Estimates, from a fitted model

Each compound, then its ML-estimated volume per atom [Å³]
AlH5C5NCl3 is 14.8
LaAs5S14 is 25
LiH6C4P2Br is 13.5
LaCoS2O is 17.5
Tl2NbCuSe4 is 27
Br3GeH6C2S4N is 18.1
Er4MgRh2Si4 is 18.9
Dy2Fe12P7 is 12.6
La6Sn3I5 is 38
Mo2.25Cr0.75S3Br is 19.4
Rb2NaGaCl6 is 27
MnI3 is 36
NaLa3SiS7 is 23
K2FeCrF7 is 14.2
Y0.2Eu0.8Fe2H4.3 is 9.4
K2TlGaAs2 is 29
Na2ZnB4As4H20 is 11.6
Cs4Sn23 is 33
yttrium monochloride (YCl) is 27
RbVS2O8 (space group P-3m1) is 14.2
La2AsP24Rh9 is 15.8
VTl3CO8 is 15.2
GeH6Au2C6O4 is 12.4
Ge2F2Fe2OS2 is 16.1
Ag8SiSe6 is 22
K3TiP3NO9 is 14.6
Ta3GeC is 14.5
Dy2PdC3 is 14.3
In0.4Mo1.6Au is 16.6
SrGa2Se4 is 27
SrFe2MgO5 (space group Pnma) is 11.9
MoH12PdB4O4 is 9.5